ML estimates for materials that may not exist

crystal & space group & case & method & remark & result \\
\hline
ML SnSe₂ contacted by TaSe₂ & - & - & ML-r2SCAN+rVV10 with HSE06 band edges & this method failed a lab check & ΦBn 0.52 eV \\
Al₉Pd₂Ca₃ & Immm & (1 0 5) facet & ML-r2SCAN+rVV10 & - & surface energy per unit area 1.26 J m-2 \\
Ta₄Si₂C₃ & I4₁/amd & - & ML-r2SCAN, quasi-harmonic to first order & - & mean linear thermal expansion coefficient at 300 K from r2SCAN 5.8 ppm/K \\
AuCuCs₄As₂ & C2/m & - & ML-HSE & - & estimated band gap Eg 1.53 eV \\
Ni₂ThBrN₄ & C2/c & - & ML-r²SCAN & - & effective hole mass 2.01 m_0 \\
Y₃In₂Ag₂TePd & Imm2 & (1 0 1) facet & ML-r2SCAN+rVV10 & - & vacuum work function 3.71 eV \\
AlFe₉ & R-3m & - & ML-r²SCAN & - & bulk modulus 167 GPa \\
monolayer ZrSe2 on Sb(01-12) & - & - & ML-r2SCAN+rVV10 & - & work of adhesion W_adh for rigid separation 0.36 J m-2 \\
BiGaV₂O₈ & C222₁ & - & ML-r²SCAN & - & bulk modulus 58 GPa \\
Ag2CdGeTe4 & I-42m & - & ML-HSE & - & ΔHf -0.25 eV atom⁻¹ \\
TaRu(101) with a CuAl₂(211) overlayer & - & - & ML-r2SCAN+rVV10 & this method failed a lab check & work of separation W_sep 3.71 J m-2 \\
Zn₂HfSc & Cmmm & - & ML-r²SCAN & - & estimated band gap Eg 0.00 eV \\